Estimated by a model fitted to DFT

When the +1 state of Co atom at an interstitial site in SiC (space group F-43m) (3C) is calculated with ML-estimated r2SCAN, the migration barrier is 2.69 eV.